Surrogate-model predictions

estimated r²SCAN run on zincblende AlAs, Sn_i diffusion, neutral finished: migration barrier = 1.06 eV
estimated HSE06 run on 2H-MoS2, lithium interstitial complexed with a cobalt interstitial finished: binding energy (positive if they attract) (between neutral defects) = 0.07 eV
surrogate HSE06 run on α-quartz SiO2 in P3221, Y on Si's site next to a vacancy of O finished: binding energy (positive if they attract) (Fermi level at the valence band's top) = 2.01 eV
estimated HSE06 run on bixbyite In2O3 in Ia-3, lithium interstitial complexed with indium-site lithium (remark: shallow levels aren't counted) finished: transition level below conduction band (+2/+1) = 2.4 eV
estimated r²SCAN run on tetragonal SrTiO3, Ni_i diffusion, +1 charge state finished: migration barrier = 1.66 eV
ML-estimated HSE06 run on wurtzite ZnO in P63mc, zinc-site silicon complexed with oxygen-site phosphorus finished: binding energy (positive if they attract) (Fermi level at the conduction band's bottom) = 1.36 eV
ML-HSE06 run on rhombohedral LaAlO3 in R-3c, Ca on La's site next to N on O's site (remark: shallow levels aren't counted) finished: transition level above valence band (-1/-2) = 2.21 eV
surrogate HSE06 run on theta-Al2O3 in C2/m, aluminum-site hafnium complexed with oxygen-site bromine finished: binding energy (positive if they attract) (Br_O(+1) + Hf_Al(-1) → Br_O–Hf_Al(0)) = 1.42 eV
ML-predicted r²SCAN run on fcc Al, aluminum-vacancy-assisted migration of aluminum-site copper finished: migration barrier = 0.77 eV
ML-HSE06 run on 3C-SiC, silicon-site platinum complexed with silicon-site aluminum finished: binding energy (positive if they attract) (between neutral defects) = 0.64 eV
ML-predicted HSE06 run on diamond-cubic Ge, substitutional platinum complexed with substitutional silver (remark: shallow levels aren't counted) finished: transition level above valence band (-1/-2) = 0.65 eV
estimated HSE06 run on wurtzite GaN in P63mc, P on Ga's site next to Ti on Ga's site finished: binding energy (positive if they attract) (Fermi level at the valence band's top) = -0.8 eV
ML-HSE06 run on wurtzite AlN, aluminum-site titanium complexed with nitrogen-site tellurium (remark: shallow levels aren't counted) finished: transition level above valence band (+1/0) = 4.01 eV
ML-HSE06 run on ordered Hf0.5Zr0.5O2 in Pc, zirconium-site silicon complexed with zirconium-site carbon, alloy with ordered site occupancy finished: binding energy (positive if they attract) (C_Zr(+3) + Si_Zr(+1) → C_Zr–Si_Zr(+4)) = 0.92 eV
ML-estimated r²SCAN run on fcc Pt, platinum-vacancy-assisted migration of platinum-site arsenic finished: migration barrier = 0.94 eV
estimated r²SCAN run on rocksalt MgO, Na_i diffusion, +1 charge state finished: migration barrier = 1.09 eV
surrogate HSE06 run on zinc-blende SiGe in F-43m, Au on Ge's site next to P on Si's site, an ordered alloy finished: binding energy (positive if they attract) (Au_Ge(-1) + P_Si(+1) → Au_Ge–P_Si(0)) = 0.87 eV
estimated HSE06 run on cubic InP in F-43m, hydrogen interstitial complexed with an iron interstitial finished: binding energy (positive if they attract) (Fe_i(0) + H_i(+1) → Fe_i–H_i(+1)) = 0.58 eV
ML-estimated HSE06 run on InGaZnO4 in P2/m, oxygen-site sulfur complexed with zinc-site lithium, alloy with ordered site occupancy (remark: shallow levels aren't counted) finished: transition level above valence band (+3/+1) = 1.16 eV
estimated r²SCAN run on orthorhombic Si2N2O, I_i diffusion, -1 charge state finished: migration barrier = 0.75 eV
surrogate HSE06 run on anatase TiO2 in I41/amd, P on Ti's site next to Sr on Ti's site finished: binding energy (positive if they attract) (P_Ti(+1) + Sr_Ti(0) → P_Ti–Sr_Ti(+1)) = 0.84 eV
estimated HSE06 run on monoclinic ZrO2 in P21/c, oxygen-site silicon complexed with oxygen-site sulfur finished: binding energy (positive if they attract) (Fermi level at mid-gap) = 1.12 eV
surrogate HSE06 run on diamond cubic Si in Fd-3m, substitutional magnesium complexed with substitutional gold (remark: shallow levels aren't counted) finished: transition level above valence band (0/-1) = 0.49 eV
ML-predicted HSE06 run on α-quartz GeO2 in P3121, oxygen-site nitrogen complexed with germanium-site magnesium finished: binding energy (positive if they attract) (between neutral defects) = 2.01 eV
ML-estimated HSE06 run on CuAu-I ordered InGaAs2 in P-4m2, Mg on In's site next to Sn on In's site, an ordered alloy finished: binding energy (positive if they attract) (between neutral defects) = 0.87 eV
surrogate HSE06 run on monoclinic HfO2, nitrogen interstitial complexed with a fluorine interstitial finished: binding energy (positive if they attract) (Fermi level at the conduction band's bottom) = -0.1 eV
ML-estimated HSE06 run on zincblende CdTe in F-43m, cadmium-site gallium complexed with tellurium-site bromine finished: binding energy (positive if they attract) (Br_Te(+1) + Ga_Cd(+1) + 2 e⁻ → Br_Te–Ga_Cd(0)) = -0.04 eV
estimated HSE06 run on monoclinic Ga2O3, interstitial gallium complexed with gallium-site lithium finished: binding energy (positive if they attract) (Li_Ga(0) + Ga_i(+3) → Li_Ga–Ga_i(+3)) = 2.19 eV
ML-predicted HSE06 run on β-Si3N4 in P63/m, Ge on Si's site next to P on Si's site finished: binding energy (positive if they attract) (between neutral defects) = 0.17 eV
ML-estimated HSE06 run on alpha-CaF2, calcium-site tantalum complexed with calcium-site tin (remark: shallow levels aren't counted) finished: transition level above valence band (+5/+4) = 3.63 eV
surrogate HSE06 run on A-type La2O3, iron interstitial complexed with lanthanum-site strontium finished: binding energy (positive if they attract) (Sr_La(-1) + Fe_i(+4) → Sr_La–Fe_i(+3)) = 0.9 eV
surrogate HSE06 run on bixbyite Sc2O3, fluorine interstitial complexed with scandium-site niobium finished: binding energy (positive if they attract) (Nb_Sc(-1) + F_i(-1) → Nb_Sc–F_i(-2)) = 0.03 eV